{"formula": "TiPt3", "sg": "P63/mmc", "case": "Pt and Ti on each other's sites, charge: 0", "xc": "ML-r²SCAN", "total energy change on exchanging the positions of two nearby atoms [eV]": 2.24}
{"formula": "amorphous B2O3/La2O3-doped HfO2 (11.6 mol% B2O3 and 10.4 mol% La2O3)", "xc": "ML-r²SCAN+rVV10", "remark": "a learned potential made the glass", "mass density [g/cm³]": 7.80}
{"formula": "TmSb", "sg": "Pm-3m, no. 221", "xc": "ML-HSE06", "remark": "4f levels left out", "estimated E_gap [eV]": 0.00}
{"formula": "Rb2Fe2ZrMo6O24", "sg": "P-1, no. 2", "xc": "ML-HSE06, on the structure from r²SCAN+U", "high-frequency dielectric constant ε∞": 3.32}
{"formula": "cadmium sulfide (0001) contacted by La4Sb3", "xc": "ML-r²SCAN with HSE06 band edges", "remark": "this method failed a lab check", "electron barrier height [eV]": -0.44}
{"formula": "Au8Al3", "sg": "R-3c, no. 167", "xc": "ML-r²SCAN", "unscreened plasma frequency [eV]": 5.20}
{"formula": "CaGeO2", "sg": "R-3m, no. 166", "xc": "ML-r²SCAN", "r2SCAN electronic dielectric constant": 5.35}
{"formula": "Al8In4As3P9", "sg": "P4mm", "case": "Se on P's site", "xc": "ML-r²SCAN+rVV10 with HSE06 band edges", "remark": "further charges may be stable", "donor level (+1/0) above Ev [eV]": 1.80}
{"formula": "WAl2C2O", "sg": "R3m", "xc": "ML-HSE06", "estimated E_gap [eV]": 0.24}
{"formula": "junction between silver tantalate and LaSc0.5Al0.5O3 on a (001) LaAl0.5Ga0.5O3 substrate", "xc": "an ML model of a dielectric-dependent hybrid+SOC", "remark": "this method failed a lab check", "valence band offset of AgTaO3 with respect to LaAl0.5Sc0.5O3 [eV]": 0.86}
{"formula": "CdBeGe2N4", "sg": "Pmc21, no. 26", "xc": "ML-HSE06", "estimated E_gap [eV]": 2.95}
{"formula": "zinc oxide (10-10)/barium stannate (100) heterointerface", "xc": "ML-r²SCAN+rVV10 with HSE06 band edges", "valence band offset of ZnO with respect to BaSnO3 [eV]": 0.40}
{"formula": "YbSiTe2RhAu", "sg": "I4mm", "case": "Au and Si on each other's sites, charge: 0", "xc": "ML-r²SCAN", "total energy change on exchanging the positions of two nearby atoms [eV]": 1.15}
{"formula": "Na4Li3V3Ag2O12(0 1 0) surface", "sg": "Pmn21, no. 31", "case": "from the bulk band edges", "xc": "ML-HSE06", "ionization potential [eV]": 5.89}
{"formula": "amorphous Se40Ge22Ga19Te19", "xc": "an ML model of a learned potential", "mass density [g/cm³]": 4.81}
{"formula": "MgCrO4·5H2O", "sg": "P-1, no. 2", "xc": "ML-r²SCAN+rVV10", "ΔHf [eV per atom]": -1.41}
{"formula": "tungsten trioxide (−101) (monoclinic tungsten trioxide type) with a magnesium(0001) overlayer", "xc": "ML-r²SCAN+rVV10 with HSE06 band edges", "electron barrier height [eV]": -0.12}
{"formula": "Mg2BeSe3", "sg": "Cc, no. 9", "xc": "ML-HSEsol", "static dielectric constant κ": 7.2}
{"formula": "amorphous Ni55N41Ti4", "xc": "ML-r²SCAN", "remark": "a learned potential made the glass", "formation energy E_f [eV per atom]": 0.11}
{"formula": "a-Tm0.7Al0.3O0.91N0.39/4H-SiC", "xc": "ML-r²SCAN with hybrid band edges", "remark": "a learned potential made the glass; this method failed a lab check; 4f levels left out", "conduction band offset of Tm0.7Al0.3O0.91N0.39 with respect to 4H-SiC [eV]": 0.09}
{"formula": "Ba5Ge2Te2", "sg": "Cmce, no. 64", "xc": "ML-HSE06", "estimated E_gap [eV]": 1.14}
{"formula": "amorphous HfO2-Al2O3-Y2O3-TiO2 (10.5 mol% TiO2, 9.9 mol% Al2O3 and 7 mol% Y2O3, balance HfO2)", "xc": "ML-r²SCAN with HSE06's shift", "remark": "a learned potential made the glass; this method failed a lab check", "estimated optical band gap Eg from the Tauc plot [eV]": 4.43}
{"formula": "Au dissolved in Ir at 600 K", "xc": "ML-r²SCAN", "intergranular segregation free energy [eV]": -0.70}
{"formula": "Ta2Pt(0 0 1) surface", "sg": "P4/nmm, no. 129", "xc": "an ML model of the study of adsorption in HSE06 (starting from r²SCAN's structures)", "energy of adsorption of CO from the Heyd–Scuseria–Ernzerhof (HSE06) functional [eV]": -1.38}